# ML estimates for real and hypothetical materials (not first-principles results)

ML-DFT-r2SCAN gives Cu2AgIn in Imm2 a lowest bulk plasmon energy of 10.9 eV.
ML-r2SCAN + spin-orbit coupling gives RbTeF5 in Pnma a valence-band spin splitting of 0.00 meV.
ML-r2SCAN+rVV10 gives InP6N11 in C2/m a modulus of elasticity of 263 GPa.
ML-DFT-r2SCAN predicts that LiPr(OH)4 in Pbca has a longitudinal sound velocity v_L of 4.89 km s⁻¹.
ML-r2SCAN shifted to the HSE06 gap predicts that CsLiIrF6 in P312 has a V-number of 32.1.
ML-r2SCAN+rVV10 predicts that Sb (0001) on rock salt-type SrO (001) (remark: this method failed a lab check) has an adhesion work (no more than twice the surface energy of the metal) of 0.350 J m⁻².
ML-r2SCAN+rVV10 gives Y8PtC4Se3 in Pmmn a calculated density of 6.15 g cm⁻³.
ML-r2SCAN+rVV10 gives La4BiSe3 in I4/mmm an interband contribution to ε_2 at 3 eV of 5.13.
ML-DFT-r2SCAN gives Sc2RhPt in Fm-3m an interband contribution to ε_2 at 1.25 eV of 9.5.
ML-DFT-r2SCAN gives K3MoO3(AsO4) in C2/m a second-order elastic constant C11 of 68 GPa.
ML-DFT-r2SCAN gives CaZnSn2 in Cmcm an interband contribution to ε_2 at 1.5 eV of 19.3.
ML-r2SCAN+rVV10 predicts that Y2Pt2S5 in C2/m has a mean atomic volume of 21.0 Å³/atom.
ML-r2SCAN+rVV10 predicts that CdAlAsTe in R3m has a vibrational contribution to the free energy at 1000 K of -431 meV/atom.
ML-r2SCAN+rVV10 shifted to the HSE06 gap predicts that Si13H14N2O6S in P-1 has an E_onset (direct absorption, α = 10/μm) of 4.20 eV.
ML-r2SCAN+rVV10 predicts that Gd6Sc4Se9S6 in P4/nbm (300 K) has a c-axis lattice thermal conductivity of 1.32 W/(m·K).
ML-DFT-r2SCAN predicts that YNi12SnP5 in P4mm has an interband contribution to ε_2 at 1.5 eV of 21.3.
ML-DFT-r2SCAN gives ScMnFeRu in F-43m a λ at the reflectance dip of 452 nm.
ML-r2SCAN+rVV10 predicts that Ac5Hg4 in P6_3/mcm has an electronic DOS g(E_F) of 0.95 per eV per atom.
ML-r2SCAN+rVV10 predicts that InGe10TeSe3S3 in C2/m has a spectral extent of optical hyperbolicity of 0.038 eV.
ML-r2SCAN with HSE06's shift predicts that amorphous Si68Cu17Ba15 oxynitride with 34% N (remark: a learned potential made the glass; this method failed a lab check) has a n(633 nm) of 1.772.
ML-r2SCAN+rVV10 gives MnSn6Bi2 in Amm2 a modulus of the electron spin polarization P(E_F) of 0.0 %.
ML-DFT-r2SCAN predicts that LaZrScN3 in P21/m has a T_vis of a 10 nm film of 70.0 %.
ML-DFT-r2SCAN gives Ni9SnGe2 in P4/mmm an interband contribution to ε_2 at 1 eV of 75.
ML-DFT-r2SCAN predicts that Cs6Ba3Lu3Si6Ge4 in Pmmn has a spectral reflectance R(λ) at 450 nm of 38.4 %.
ML-DFT-r2SCAN gives Ti2CoMgN in P4/mmm a real permittivity ε′ at 633 nm of 5.0.
ML-DFT-r2SCAN gives TiRhPd in C2/m an interband contribution to ε_2 at 0.75 eV of 38.6.
ML-DFT-r2SCAN gives Hf2ZrNi4Sb4 in I-42m a spacing of the two lowest CBs of 0.02 eV.
ML-DFT-r2SCAN predicts that Sr3As2P2Pt2 in C2/m has an absorption cross section per particle volume (C_abs/V) for a small sphere immersed in water, 400 to 700 nm of 11.6 μm²/μm³.
ML-DFT-r2SCAN predicts that ScInO3 in P6_3/mmc has an E_coh of 5.78 eV per atom.
ML-r2SCAN+U predicts that Mg2IrZn in Cmcm has a paramagnetic Curie–Weiss temperature of 65 K.
ML-r2SCAN+rVV10 gives SrWSe3 in P3 a mean atomic volume of 25.7 Å³/atom.
ML-DFT-r2SCAN gives La2Mn3Ni9P7 in P-6 a lightness (L*) of 74.8.